Estimates, from a fitted model

# ML-estimated linear thermal expansion coefficient [10⁻⁶/K]; ML-estimated Debye temperature [K]; ML-estimated heat of formation [eV/atom]; ML-estimated thermal conductivity [W/m·K]; ML-estimated volume per atom [Å^3]
Ba6GeSe13Si3: 16 193 -1.55 0.67 29.7
NiFeCoPb: 14 226 0.07 21 13.95
K0.98Na0.02AlSiO4: 12 499 -3.15 2.7 14.38
LaCr0.2Co0.8O3: 11 400 -2.72 2.3 12.08
Cd0.3TePb0.7: 19 158 -0.38 0.69 32.4
AgCs2Ga3O6: 13 270 -1.87 1.4 17.72
In2Sn3Pb6Pt2Se16: 14 170 -0.48 0.45 26.6
ZrBr2.48Cl0.62: 28 149 -1.71 1.2 30.7
Ca0.7Ni0.3O: 13 565 -2.65 6.1 12.34
Fmmm La4Ni2.76Co0.24O9.78: 13 390 -2.76 2.4 12.34
BaCuS2O6: 16 292 -1.86 1.8 14.62
Gd3CoO6: 10 388 -3.18 2.9 13.42
P-1 Cr2Li2O7: 22 360 -1.90 2.5 12.58
SrLiAlI6: 32 127 -1.35 0.54 38.0
R-3m Bi0.4Sb0.6: 12 163 -0.03 11 32.5
Ca2FeSe3: 15 242 -1.54 1.5 24.3
Al0.25S0.75: 15 312 -0.88 3.4 21.0
Fe2GeO5: 8 540 -1.77 6.9 11.14
Yb0.3Co3.7Au0.3Sb12: 11 288 -0.18 3.9 22.9
CsRbO: 28 132 -1.21 1.0 28.8
CdTiSe3: 14 209 -0.98 0.9 23.3
Er2FeAg3Te2S4: 11 202 -1.00 0.67 22.5
Fe2N0.13Ga0.52C0.27: 12 425 -0.06 10 11.39
ZrSn2F8: 20 232 -3.04 0.9 16.09